Compound, Space group, System, Theory, Result
monoclinic MnC2O4·2H2O, -, T = 300 K, ML-r2SCAN+U, κ_lat without phonon-isotope scattering 2.09 W/(m K)
InLuAs2, R3m, T = 300 K, ML-r2SCAN+rVV10, κ_lat without phonon-isotope scattering 6.6 W/(m K)
NaCaAlGeO5, P21, temperature: 300, ML-DFT (r2SCAN), "average LTC at 300 K excluding isotope scattering, from r2SCAN Boltzmann transport calculations 3.8 W/(m K)"
RbGe2SbTe6, P312, -, ML-r2SCAN+rVV10, "average LTC at 300 K excluding isotope scattering, from r2SCAN Boltzmann transport calculations 0.61 W/(m K)"
NaCu2AsS4, I-42m, at 300 K, ML-DFT (r2SCAN), κ_lat without phonon-isotope scattering 1.32 W/(m K)
Ca2Pd2I9Cl3, P-1, at 300 K, ML-DFT (r2SCAN), κ_lat without phonon-isotope scattering 0.49 W/(m K)
Ca9Be3Zn6Sb8N4, I-43d, temperature: 300, ML-DFT (r2SCAN), "average LTC at 300 K excluding isotope scattering, from r2SCAN Boltzmann transport calculations 2.17 W/(m K)"
B3AsP2, Imm2, at 300 K, ML-DFT (r2SCAN), κ_lat without phonon-isotope scattering 281 W/(m K)
Zr2Tl2Si2SeO11, C2/c, temperature: 300, ML-DFT (r2SCAN), "average LTC at 300 K excluding isotope scattering, from r2SCAN Boltzmann transport calculations 0.99 W/(m K)"
copper(I) chromite (CuCrO2), R3m, T = 300 K, ML-DFT (r2SCAN), κ_lat without phonon-isotope scattering 31.4 W/(m K)
SrMg2As2, Pc, -, ML-DFT (r2SCAN), "average LTC at 300 K excluding isotope scattering, from r2SCAN Boltzmann transport calculations 4.3 W/(m K)"
cadmium selenate (CdSeO4), Cmcm, T = 300 K, ML-DFT (r2SCAN), κ_lat without phonon-isotope scattering 2.44 W/(m K)
TlScW2O8, C2/c, at 300 K, ML-DFT (r2SCAN), κ_lat without phonon-isotope scattering 1.93 W/(m K)
Cs2SrSeSO6, Cm, temperature: 300, ML-DFT (r2SCAN), "average LTC at 300 K excluding isotope scattering, from r2SCAN Boltzmann transport calculations 0.69 W/(m K)"
K2NiSe2, Immm, temperature: 300, ML-DFT (r2SCAN), "average LTC at 300 K excluding isotope scattering, from r2SCAN Boltzmann transport calculations 3.17 W/(m K)"
Sr6V6Ga3Mo2O30, P3, at 300 K, ML-r2SCAN+U, κ_lat without phonon-isotope scattering 1.83 W/(m K)